These calculated values have been blurred a little, so none is exact

monoclinic HfO2 (space group P21/c), N on O's site next to interstitial F by approximate HSE06 (remark: N_O–F_i(+4) can rearrange into a lower defect; the host may rearrange around N_O–F_i(+4); N_O–F_i(+3) can rearrange into a lower defect; the host may rearrange around N_O–F_i(+3); N_O–F_i can rearrange into a lower defect) -> (4+/3+) defect level below the bottom of the conduction band 4.59 eV
α-gallium(III) nitride, Ca_{Ga}-Zn_{Ga} associate by approximate HSE06 -> pairing energy (neutral pair from neutral constituents, positive means attraction) 0.98 eV
4H-silicon carbide, Ge_{Si}-O_{C} associate by approximate HSE06 -> pairing energy (Fermi level in the middle of the gap, positive means attraction) 0.18 eV
CuAu-I ordered InGaAs2 (space group P-4m2), Be on Ga's site next to a vacancy of Ga, an ordered alloy by approximate HSE06 (remark: Be_Ga–v_Ga(-1) can rearrange into a lower defect; Be_Ga–v_Ga can rearrange into a lower defect) -> (-/2-) defect level above the top of the valence band 0.38 eV
molybdenite (molybdenum disulphide) (space group P63/mmc, No. 194), O_{S}-H_{i} associate by approximate HSE06 -> pairing energy ((O_{S}-H_{i})^0 from O_{S}^0 + H_{i}^0, positive means attraction) 1.16 eV
monoclinic gallium(III) oxide, Fe_{Ga}-Li_{Ga} associate by approximate HSE06 -> pairing energy (Fermi level at the conduction band minimum, positive means attraction) -0.47 eV
alpha-aluminum oxide (space group R-3c, No. 167), Y_{Al}-Va_{Al} associate by approximate HSE06 (remark: Y_Al–v_Al can rearrange into a lower defect; v_Al can rearrange into a lower defect) -> pairing energy (neutral pair from neutral constituents, positive means attraction) 0.9 eV
diamond cubic Si (space group Fd-3m), vacancy of Si next to a vacancy of Si by approximate HSE06 (remark: at or just beyond a band edge in HSE06) -> (2+/+) defect level above the top of the valence band -0.13 eV
tetragonal STO, Va_{O}-Va_{Ti} associate by approximate HSE06 (remark: sensitive to the host's soft mode; the perfect host can distort, which the reference lacks; the host may rearrange around v_O–v_Ti(+1)) -> (+/2-) defect level above the top of the valence band 1.15 eV
ordered Hf0.5Zr0.5O2 (space group Pc, No. 7), Sr_{Hf}-W_{Hf} associate, an ordered alloy by approximate HSE06 (remark: some electrons of Sr_Hf–W_Hf(-6) may be the host's own; Sr_Hf–W_Hf(-6) may not be converged; some electrons of W_Hf(-4) may be the host's own) -> pairing energy ((Sr_{Hf}-W_{Hf})^6- from Sr_{Hf}^2- + W_{Hf}^4-, positive means attraction) -0.89 eV
monoclinic zirconium dioxide, Hf_{Zr}-Ti_{Zr} associate by approximate HSE06 -> (-/2-) defect level above the top of the valence band 5.41 eV
orthorhombic nickel monosilicide, F diffusing interstitially by approximate r²SCAN -> Em along [0 1 0] 0.94 eV
hexagonal boron nitride, Ti diffusing interstitially, q = +2, unpaired electrons: 2 by approximate r²SCAN -> (0 0 1) in-plane migration barrier 0.75 eV
wurtzite zinc(II) oxide, Sn_{Zn}-Sn_{Zn} associate by approximate HSE06 -> pairing energy (neutral pair from neutral constituents, positive means attraction) -0.27 eV
cubic gallium(III) arsenide, Si_{Ga}-Zn_{Ga} associate by approximate HSE06 -> pairing energy ((Si_{Ga}-Zn_{Ga})^0 from Si_{Ga}^+ + Zn_{Ga}^-, positive means attraction) 0.04 eV
wurtzite aluminum nitride, Mg diffusing interstitially, q = +2 by approximate HSE06 -> (0 0 1) in-plane migration barrier 2.12 eV